Estimated by a model fitted to DFT

Compound, Space group, System, Method, Result
4H-SiC, -, interstitial Ni atom adjacent to a single As atom replacing C, ML-HSE06, binding energy (positive if they attract) (between neutral defects) 0.83 eV
monoclinic HfO2, P21/c, nearest-neighbour pair of the Ta_Hf substitutional defect and Ti on the Hf sublattice, surrogate HSE06, complex binding energy with E_F at the host's own trapped hole's level -0.12 eV
β-Ga2O3, -, C on O's site next to interstitial K, surrogate HSE06, binding energy for C_O(+4) + K_i(+1) → C_O–K_i(+5) -1.43 eV
zinc-blende SiGe, -, "V_Si-C_i pair, an ordered alloy", ML-HSE06, defect-pair binding energy for v_Si(0) + C_i(0) → v_Si–C_i(0) 2.43 eV
tetragonal GeO2, -, "extra, interstitial Li atom beside interstitial Cl", ML-estimated HSE06, binding energy for E_F pinned at the conduction band's bottom 0.99 eV
alpha-Al2O3, R-3c, complex of Cl on the O site and a N atom at an interstitial site, surrogate HSE06, charge-conserving binding energy for Cl_O(+1) + N_i(-1) → Cl_O–N_i(0) 0.72 eV
cubic GaSb, -, complex of B on the Ga site and a P_Ga substitution, ML-HSE06, energy gain upon B_Ga(0) + P_Ga(+2) → B_Ga–P_Ga(+2) -0.02 eV
InGaZnO4, P2/m, "sodium at a gallium site paired with strontium replacing a gallium atom, an ordered alloy", surrogate HSE06, binding energy of the -2 complex 0.1 eV
silicon, -, complex of Zn substituting for Si and a Mn interstitial, ML-HSE06, binding energy (positive if they attract) (Zn_Si(-1) + Mn_i(+1) → Zn_Si–Mn_i(0)) 2.01 eV
β-Si3N4, -, 1NN complex of one B atom in place of a host Si atom with the Cd_Si substitutional defect, surrogate HSE06, pair binding energy at total charge -1 0.87 eV
bixbyite Sc2O3, -, H interstitial directly beside interstitial N, ML-predicted HSE06, binding energy of the neutral pair 3.86 eV
hexagonal La2O3, -, C on O's site next to P on La's site, ML-predicted HSE06, binding energy (positive if they attract) (C_O(+4) + P_La(+2) → C_O–P_La(+6)) 1.27 eV